crystal & theory & remark & work of separation [J m-2] \\
\hline
Sn(100)–PtCoO$_2$(11−20) interface & ML-r2SCAN+rVV10 & this method failed a lab check & 1.75 \\
CuAu(101)–Sn-ended CaSnO$_3$(010) interface & ML-r2SCAN+rVV10 & this method failed a lab check & 1.43 \\
Cu(001)–CaO(110) interface & ML-r2SCAN+rVV10 & this method failed a lab check & 1.53 \\
CuZn(110)–anatase-structured TiO$_2$(101) interface & ML-r2SCAN+rVV10 & this method failed a lab check & 0.68 \\
Ni(111)–Mo-ended MoB$_2$(0001) interface & ML-r2SCAN+rVV10 & this method failed a lab check & 5.13 \\
Sn(100) on CdF2(111) (fluorite structure) & ML-r2SCAN+rVV10 & this method failed a lab check & 0.46 \\
Pd(111) on Ga-ended Ti2GaC(0001) (211 MAX structure) & ML-r2SCAN+rVV10 & this method failed a lab check & 4.15 \\
Ta(110)–Si$_2$N$_2$O(010) interface & ML-r2SCAN+rVV10 & this method failed a lab check & 3.12 \\
Ru(0001)–SrVO$_3$(110) interface & ML-r2SCAN+rVV10 & this method failed a lab check & 1.66 \\
Zn(0001)–NaF(001) interface & ML-r2SCAN+rVV10 & this method failed a lab check & 0.31 \\
Cu(001) on B-ended MgB2(0001) (aluminium diboride structure) & ML-r2SCAN+rVV10 & this method failed a lab check & 4.26 \\
Pt(111)–Pd$_2$Si(10−11) interface & ML-r2SCAN+rVV10 & this method failed a lab check & 3.33 \\